Estimated by a model fitted to DFT

At the estimated r2SCAN+rVV10 level, the interface between Ce(111) and Ti-ended CaTiO3(010) (remark: this method failed a lab check: a work of adhesion's change between two substrates) shows a work of separation W_sep of 2.3 J/m^2.
According to estimated r2SCAN+rVV10, the interface between Li(110) and BaWO4(001) (remark: this method failed a lab check: a work of adhesion's change between two substrates) has a work of separation W_sep of 0.9 J/m^2.